Machine-learning estimates, not calculations

crystal & space group & system & theory & remark & transition level above valence band (-1/-2) [eV] \\
\hline
monoclinic hafnium oxide & P2$_{1}$/c & (Na$_{i}$–F$_{O}$) defect complex & ML-HSE06 & shallow levels aren't counted & 5.63 \\